Values estimated by a neural network.

Compound & Symmetry & Case & Method & Remark & Result \\
\hline
Li2SiSe3 & P21/c & N on Se's site & ML-r2SCAN with HSE06 band edges & further charges may be stable & trap level E$_t$ − E$_v$ (-1/0) 0.67 eV \\
Sm3V9Au6P8 & P31m & - & ML-r2SCAN meta-GGA & - & bulk modulus B 118 GPa \\